Estimated by a model fitted to DFT

| Compound | Symmetry | Case | Functional | Rate-limiting migration barrier [eV] |
|---|---|---|---|---|
| SiC | F-43m | As substituting C and migrating via a C vacancy, q = -2, 3C | ML-estimated r2SCAN | 4.21 |